| formula | space group | case | functional | remark | result |
|---|---|---|---|---|---|
| TiAl$_{3}$(001) (I4/mmm) contact on GdScO$_{3}$(100) (Pnma) | - | - | ML-r2SCAN+rVV10 with HSE06 band edges | this method failed a lab check; 4f levels left out | electron barrier 1.95 eV |
| Cu$_{3}$Ge(100) (Pmmn) contact on YScO$_{3}$(100) (Pnma) | - | - | ML-r2SCAN+rVV10 with HSE06 band edges | this method failed a lab check | electron barrier 2.91 eV |
| CuAu(101)/GeO$_{2}$(101) (rutile structure) | - | - | ML-r2SCAN+rVV10 | this method failed a lab check | work of separation 1.15 J/m² |
| Co3Au on amorphous Al2O3 with 2 O/nm² between them | - | - | ML-DFT (r2SCAN) | a learned potential made the glass; this method failed a lab check | effective work function 5.01 eV |
| amorphous Si48Sc45Mg7 oxynitride with 17% N | - | - | ML-DFT (r2SCAN) | a learned potential made the glass | formation energy -2.91 eV/atom |
| La$_{4}$Al$_{2}$O$_{9}$ | P2$_{1}$/c | aluminum–lanthanum anti-site defect pair, charge: 0 | ML-DFT (r2SCAN) | - | energy to exchange two nearby atoms 4.22 eV |
| CaCrF$_{6}$ | R$\bar{3}$ | point defect $\mathrm{Cr_{i}}$ | ML-r2SCAN+rVV10 with HSE06 band edges | further charges may be stable | transition level above valence band (0/-1) 3.69 eV |
| SrHg(100) (Pm$\bar{3}$m) contact on La$_{2}$O$_{2}$S(01$\bar{1}$1) (P$\bar{3}$m1) | - | - | ML-r2SCAN+rVV10 with HSE06 band edges | this method failed a lab check | electron barrier 0.97 eV |
| SrRu$_{2}$O$_{6}$(0001) | P$\bar{3}$1m | from the bulk band edges | ML-hybrid DFT (HSE06) | - | ionization potential 4.70 eV |
| Fe3Ir on amorphous HfSiO4 | - | - | ML-DFT (r2SCAN) | a learned potential made the glass | unrelaxed work of separation 1.49 J/m² |
| CaHAsO3·H2O | P21/c | - | ML-r2SCAN and r2SCAN+rVV10 | - | static dielectric constant 6.6 |
| Sc$_{4}$Zn$_{2}$Ga$_{5}$(111) | P2/m | - | ML-DFT (r2SCAN) | - | work function 3.96 eV |
| crystalline HfWC2 on amorphous ZrO2 | - | - | ML-DFT (r2SCAN) | a learned potential made the glass; this method failed a lab check | effective work function 3.90 eV |
| CaAl$_{2}$Te$_{4}$ | P4/nbm | point defect $\mathrm{Ta_{Al}}$ | ML-r2SCAN+rVV10 with HSE06 band edges | further charges may be stable | transition level above valence band (0/-1) 1.93 eV |
| Sr | P6$_{3}$/mmc | Sn as a dilute alloying solute | ML-DFT (r2SCAN) | - | heat of solution from its element -1.34 eV |
| monoclinic PbNaB5O9 | P21/c, No. 14 | dysprosium at the lead position | ML-r2SCAN with HSE06 band edges | further charges may be stable; 4f levels left out | transition level above valence band (+1/0) 4.49 eV |